| Formula | Space group | System | Theory | Remark | Result |
|---|---|---|---|---|---|
| MgRb2F4(100) slab | P4122 | - | ML-r²SCAN | - | ionization potential (IP) 6.45 eV |
| Nb2Te | P-3m1 | (0001) surface | ML-BEEF-vdW, on RPBE's structures | - | ΔE_ads of O* (DFT, BEEF-vdW) -0.06 eV |
| Zr3Ga/amorphous ZrO2 interface, with 7 interfacial O atoms per nm² | - | - | ML-r²SCAN | a learned potential made the glass; this method failed a lab check | eWF 3.61 eV |
| Fm-3m NaF(100) on P212121 BaSiO3(001) | - | - | ML-r2SCAN+rVV10 with HSE06 band edges | - | valence band offset ΔEv (positive if lower in the substrate) -2.08 eV |
| Y2WCoSi2Mn | Cm | - | ML-r²SCAN | - | ħω_p 1.83 eV |
| Al4Nb5 | P63/mcm | - | ML-r²SCAN | - | E_form -0.34 eV/atom |
| C15H15N3S | P-1 | - | ML-HSE | - | predicted E_gap 3.50 eV |
| SbMo4Si3 | R3m | - | ML-r²SCAN | - | rigidity modulus 102 GPa |